Surrogate-model predictions for known or invented materials (not calculations):

- interface between W and ZnO (0001): ML-r2SCAN interface energy E_int -0.1 J m-2
- interface between Fe3Si and 6H-SiC (0001): ML-r2SCAN interface energy E_int 2.9 J m-2
- interface between Mo8P5 and AlN (000-1): ML-r2SCAN interface energy E_int 2.3 J m-2
- interface between ZrN and Si (110): ML-r2SCAN interface energy E_int 1.6 J m-2
- interface between Co2Si and 3C-SiC (100): ML-r2SCAN interface energy E_int 2.0 J m-2
- interface between Be5Au and GaN (10-10): ML-r2SCAN interface energy E_int -0.1 J m-2
- NiSi2 on AlGaSb2(110): ML-r2SCAN interface energy E_int 0.8 J m-2
- interface between Zr5Si3 and Ga2AsP (001): ML-r2SCAN interface energy E_int 0.1 J m-2